Cd2BRu6Pt9Rh2 (Cmcm)
functional: ML-r²SCAN
heat of formation: -0.11 eV per atom